Neural-network predictions for known or invented materials:

According to ML-r2SCAN, Pd2Al13 in P-1 (remark: without LO-TO splitting) has an ω_max(Γ) of 374 1/cm.
At the ML-r2SCAN+U level, AgAsOS in P2_1 (remark: without LO-TO splitting) shows an ω_max(Γ) of 685 1/cm.
At the ML-r2SCAN level, RbSm2IrO6 in P2_1/c (remark: without LO-TO splitting) shows an ω_max(Γ) of 705 1/cm.
At the ML-r2SCAN+U+rVV10 level, KBe2CrF8 in R-3 (remark: without LO-TO splitting) shows an ω_max(Γ) of 909 1/cm.
According to ML-r2SCAN, RbClO3 in R3m (remark: without LO-TO splitting) has an ω_max(Γ) of 957 1/cm.
At the ML-r2SCAN level, Ba4SrCa2Sc2Ge6 in R3 (remark: without LO-TO splitting) shows an ω_max(Γ) of 240 1/cm.
According to ML-r2SCAN+U, CoNi7Au8F48 in P-1 (remark: without LO-TO splitting) has an ω_max(Γ) of 635 1/cm.
According to ML-PBEsol+U, TiGe2O6 in C2/c (remark: without LO-TO splitting) has an ω_max(Γ) of 937 1/cm.